Estimates from a network trained on simulations.

Calculations on C$_{34}$H$_{42}$I$_2$O$_2$ (space group No. 2) with ML-r2SCAN+rVV10 yield an electron effective mass of 6.6 m_e. With ML-HSE06 with spin-orbit coupling where it matters, over all directions, we obtain for K2Li2UTe4 (space group C2/m) an electron effective mass of 4.6 m_e. Calculations on Sn$_3$PoSe$_2$ (space group No. 21) with ML-r2SCAN+rVV10 yield an electron effective mass of 0.194 m_e. With ML-DFT (r2SCAN), we obtain for Y$_3$NiO$_6$ (space group No. 2) an electron effective mass of 5.1 m_e. Calculations on BaZn$_2$Zr$_2$O$_7$ (space group No. 15) with ML-DFT (r2SCAN) yield an electron effective mass of 0.87 m_e. With ML-r2SCAN+rVV10, we obtain for Hg$_7$P$_8$Au$_6$I$_7$Cl$_3$ (space group No. 12) an electron effective mass of 0.36 m_e. Calculations on K$_2$NpI$_6$ (space group No. 148) with ML-r2SCAN+rVV10 yield an electron effective mass of 12.8 m_e. Calculations on BaCoO$_3$ (space group No. 194) with ML-r2SCAN+U yield an electron effective mass of 8.7 m_e. Calculations on NaTaO$_2$F$_2$ (space group No. 11) with ML-DFT (r2SCAN) yield an electron effective mass of 1.48 m_e. Calculations on LuHfTaN$_4$ (space group No. 62) with ML-DFT (r2SCAN) yield an electron effective mass of 0.52 m_e. Calculations on Pu(BH$_4$)$_3$ (space group No. 146) with ML-DFT (r2SCAN) yield an electron effective mass of 24.4 m_e. Calculations on Ba$_3$Ni$_2$O$_6$ (space group No. 167) with ML-r2SCAN+U yield an electron effective mass of 8.2 m_e. With ML-r2SCAN+U, we obtain for ZnCr$_2$O(PO$_4$)$_2$ (space group No. 62) an electron effective mass of 5.4 m_e. With ML-r2SCAN+rVV10, we obtain for K$_2$AlP$_2$S$_7$ (space group No. 12) an electron effective mass of 1.29 m_e. With ML-r2SCAN+rVV10, we obtain for C$_6$H$_3$KMo$_8$O$_9$ (space group No. 2) an electron effective mass of 6.3 m_e. With ML-r2SCAN+rVV10, we obtain for Fe$_8$Te$_6$SeS (space group No. 35) an electron effective mass of 3.5 m_e.